Q: What does ML-r²SCAN+U give for a (21-31)-oriented Ta2Ni6W6SeO32 surface (P31m, No. 157) (from the bulk band edges)?
A: The ionization potential is 7.8 eV.

Q: What does ML-r²SCAN+rVV10 give for the (101) surface of SnSbInS4 (P21) (from the bulk band edges)?
A: The ionization potential is 5.4 eV.

Task: estimate the ML-DFT-HSE06 result for a (001)-oriented BiNb2SbO8 surface (P1, No. 1) (from the bulk band edges).
Answer: ionization potential 6.8 eV

Task: estimate the ML-DFT-HSE06 result for a (010)-oriented La4Nb2O11 surface (P-1, No. 2) (from the bulk band edges).
Answer: ionization potential 6.9 eV

Q: What does ML-DFT-HSE06 give for a (102)-oriented Pb4GaNbO8 surface (P21/c, No. 14) (from the bulk band edges)?
A: The ionization potential is 5.7 eV.

Task: estimate the ML-r²SCAN+U result for a (100)-oriented K2FeF5 surface (C2/m, No. 12) (from the bulk band edges).
Answer: ionization potential 6.4 eV

Task: estimate the ML-DFT-HSE06 result for a (001)-oriented Cu3In3Ta2S8 surface (C2, No. 5) (from the bulk band edges).
Answer: ionization potential 5.6 eV

Q: What does ML-DFT-HSE06 give for a (100)-oriented alpha-BaCu2S2 surface (from the bulk band edges)?
A: The ionization potential is 3.6 eV.

Q: What does ML-r²SCAN+rVV10 give for a (10-11)-oriented FeIn2Te4 surface (P-3m1, No. 164) (from the bulk band edges)?
A: The ionization potential is 4.8 eV.

Task: estimate the ML-DFT-HSE06 result for the (011) surface of SmTiO2N (P21) (from the bulk band edges) (remark: 4f levels left out).
Answer: ionization potential 5.4 eV

Q: What does ML-DFT-HSE06 give for a (010)-oriented Y2ZnNiSe5 surface (Pmn21, No. 31) (from the bulk band edges)?
A: The ionization potential is 6.4 eV.

Task: estimate the ML-DFT-HSE06 result for a (201)-oriented Ba2NbF8 surface (Pnma, No. 62) (from the bulk band edges).
Answer: ionization potential 5.3 eV

Q: What does ML-r²SCAN+rVV10 give for the (0001) surface of K2Mg5SnO8 (R-3m) (from the bulk band edges)?
A: The ionization potential is 1.9 eV.

Task: estimate the ML-DFT-HSE06 result for a (010)-oriented PdV3O9 surface (C2/c, No. 15) (from the bulk band edges).
Answer: ionization potential 8.6 eV

Q: What does ML-r²SCAN+U give for a (101)-oriented MgFeMoO4 surface (Imma, No. 74) (from the bulk band edges)?
A: The ionization potential is 3.5 eV.

Task: estimate the ML-DFT-HSE06 result for a (120)-oriented Sm2SnS5 surface (Pbam, No. 55) (from the bulk band edges) (remark: 4f levels left out).
Answer: ionization potential 5.7 eV

Task: estimate the ML-DFT-HSE06 result for the (211) surface of Sr7CaTi8O24 (Pm-3m) (from the bulk band edges).
Answer: ionization potential 7.1 eV

Q: What does ML-DFT-HSE06 give for the (011) surface of SrScIn2Te4AuS2 (Amm2) (from the bulk band edges)?
A: The ionization potential is 5.5 eV.

Task: estimate the ML-DFT-r2SCAN result for a (100)-oriented YMnAlS4 surface (Imma, No. 74) (from the bulk band edges).
Answer: ionization potential 5.3 eV

Q: What does ML-r²SCAN+rVV10 give for a (310)-oriented Zn5Si28P4 surface (P2/m, No. 10) (from the bulk band edges)?
A: The ionization potential is 4.9 eV.

Q: What does ML-r²SCAN+rVV10 give for a (10-11)-oriented Ca3V2Se8 surface (R-3m, No. 166) (from the bulk band edges)?
A: The ionization potential is 5.1 eV.

Task: estimate the ML-DFT-HSE06 result for a (210)-oriented Dy2Se3 surface (Pnma, No. 62) (from the bulk band edges) (remark: 4f levels left out).
Answer: ionization potential 5.4 eV

Task: estimate the ML-r²SCAN+U result for a (011)-oriented Zn12B7AsS24 surface (Pnnm, No. 58) (from the bulk band edges).
Answer: ionization potential 6.2 eV

Task: estimate the ML-DFT-HSE06 result for a (001)-oriented Y2TiFeCO7 surface (P21/m, No. 11) (from the bulk band edges).
Answer: ionization potential 5.2 eV

Task: estimate the ML-DFT-HSE06 result for a (130)-oriented K2PdSb2 surface (Cmcm, No. 63) (from the bulk band edges).
Answer: ionization potential 3.2 eV

Q: What does ML-DFT-r2SCAN give for a (110)-oriented CaCu2O3 surface (Cmmm, No. 65) (from the bulk band edges)?
A: The ionization potential is 4.7 eV.

Task: estimate the ML-DFT-HSE06 result for a (102)-oriented Rb4CaPb7Br20 surface (I4/mcm, No. 140) (from the bulk band edges).
Answer: ionization potential 6.8 eV

Task: estimate the ML-DFT-HSE06 result for a (001)-oriented MgSi2O5 surface (P-1, No. 2) (from the bulk band edges).
Answer: ionization potential 8.8 eV

Q: What does ML-DFT-HSE06 give for a (0001)-oriented Gd3BiO6 surface (R-3, No. 148) (from the bulk band edges)?
A: The ionization potential is 4.1 eV.

Q: What does ML-DFT-HSE06 give for a (100)-oriented AgMgO3Cl surface (Pnma, No. 62) (from the bulk band edges)?
A: The ionization potential is 7.7 eV.

Task: estimate the ML-DFT-r2SCAN result for a (10-17)-oriented SrCaO2 surface (R-3m, No. 166) (from the bulk band edges).
Answer: ionization potential 3.7 eV

Q: What does ML-DFT-HSE06 give for the (11-20) surface of Ge4TeS3 (R3m) (from the bulk band edges)?
A: The ionization potential is 4.7 eV.